formula, space group, case, method, ionisation energy [eV]
V2Mo2O11, P-1, (001) surface, ML-r²SCAN+U+rVV10, 8.48